Machine-learning estimates for real and hypothetical materials (not simulated directly):

ML-r2SCAN+rVV10 with HSE06 band edges run on C2/m TaTe2(20-1) on top of Pnma SrZnO2(001) (remark: this method failed a lab check) finished: E_F − E_v at the interface = 1.96 eV
ML-r2SCAN+rVV10 with HSE06 band edges run on P4/mmm CoPt(101) on Pnma SrGd2O4(001) (remark: this method failed a lab check; 4f levels left out) finished: E_F − E_v at the interface = 2.93 eV
ML-r2SCAN+rVV10 with HSE06 band edges run on P-6m2 WN(10-12) on top of Ia-3 Dy2O3(110) (remark: this method failed a lab check; 4f levels left out) finished: E_F − E_v at the interface = 4.10 eV
ML-r2SCAN+rVV10 with HSE06 band edges run on Fm-3m HfB12(110) on top of P4/mmm K2PdCl4(001) (remark: this method failed a lab check) finished: E_F − E_v at the interface = 1.90 eV
ML-r2SCAN+rVV10 with HSE06 band edges run on Fm-3m Ag(110) on P4/nmm LaCuOSe(101) (remark: this method failed a lab check) finished: E_F − E_v at the interface = 0.98 eV
ML-r2SCAN+rVV10 with HSE06 band edges run on Pm-3m VRh3(100) on P63/mmc GaSe(0001) (remark: this method failed a lab check) finished: E_F − E_v at the interface = 1.05 eV
ML-r2SCAN+rVV10 with HSE06 band edges run on Cmc2_1 MoP2(010) on top of I4/mmm Ca4P2O(001) (remark: this method failed a lab check) finished: E_F − E_v at the interface = 1.03 eV
ML-r2SCAN+rVV10 with HSE06 band edges run on Pmmn Cu3Al(001) on top of I4/m Ba2CaWO6(101), fit 3 (remark: this method failed a lab check) finished: E_F − E_v at the interface = 3.09 eV
ML-r2SCAN+rVV10 with HSE06 band edges run on I4/mcm Ta2B(101) on top of F-43m ZnSe(110) (remark: this method failed a lab check) finished: E_F − E_v at the interface = 1.68 eV
ML-r2SCAN+rVV10 with HSE06 band edges run on P6_3/mmc Cr2AlC(0001) on top of Cc Ga2Se3(010) (remark: this method failed a lab check) finished: E_F − E_v at the interface = 1.32 eV
ML-r2SCAN+rVV10 with HSE06 band edges run on P4/mmm TiAl(101) on top of Cmm2 V2MoO8(010) (remark: this method failed a lab check) finished: E_F − E_v at the interface = 2.11 eV
ML-r2SCAN+rVV10 with HSE06 band edges run on P4/mmm FeNi(100) on top of Pmc2_1 AlInN2(100) [wurtzite (11-20)] (remark: this method failed a lab check) finished: E_F − E_v at the interface = 1.95 eV
ML-r2SCAN+rVV10 with HSE06 band edges run on Im-3m Ta(110) on I41/amd TbVO4(110) (remark: this method failed a lab check; 4f levels left out) finished: E_F − E_v at the interface = 3.97 eV
ML-r2SCAN+rVV10 with HSE06 band edges run on Fm-3m Al(110) on top of Pnma Ca2Ge(100) (remark: this method failed a lab check) finished: E_F − E_v at the interface = 0.33 eV
ML-r2SCAN+rVV10 with HSE06 band edges run on Fm-3m Cu(110) on top of Ia-3 Y2O3(110) (remark: this method failed a lab check) finished: E_F − E_v at the interface = 3.79 eV
ML-r2SCAN+rVV10 with HSE06 band edges run on P6_3/mmc Ti(0001) on top of Pnma TcP3(100) (remark: this method failed a lab check) finished: E_F − E_v at the interface = 0.75 eV
ML-r2SCAN+rVV10 with HSE06 band edges run on P2_1/m Nb2Se3(10-1) on top of P6_3mc CdS(11-20) (remark: this method failed a lab check) finished: E_F − E_v at the interface = 1.64 eV
ML-r2SCAN+rVV10 with HSE06 band edges run on Pm-3m CoAl(111) on I222 Ag2BaSnSe4(010) (remark: this method failed a lab check) finished: E_F − E_v at the interface = 0.04 eV
ML-r2SCAN+rVV10 with HSE06 band edges run on P-6m2 WN(10-12) on P213 RuSi(100) (remark: this method failed a lab check) finished: E_F − E_v at the interface = 0.30 eV
ML-r2SCAN+rVV10 with HSE06 band edges run on P6_3/mmc Ru(0001) on top of Fm-3m TbN(100) (remark: this method failed a lab check; 4f levels left out) finished: E_F − E_v at the interface = 0.82 eV
ML-r2SCAN+rVV10 with HSE06 band edges run on Pm-3m SrHg(111) on top of Fm-3m PbS(110) (remark: this method failed a lab check) finished: E_F − E_v at the interface = 0.75 eV
ML-r2SCAN+rVV10 with HSE06 band edges run on Fm-3m Ir(100) on P63mc BeO(10-10) (remark: this method failed a lab check) finished: E_F − E_v at the interface = 4.14 eV
ML-r2SCAN+rVV10 with HSE06 band edges run on P6_3/mmc Ru(10-10) on top of Fm-3m PbSe(111), fit 3 (remark: this method failed a lab check) finished: E_F − E_v at the interface = 0.60 eV
ML-r2SCAN+rVV10 with HSE06 band edges run on I4/mmm In(110) on top of P-3m1 BaMg2P2(10-11) (remark: this method failed a lab check) finished: E_F − E_v at the interface = 1.21 eV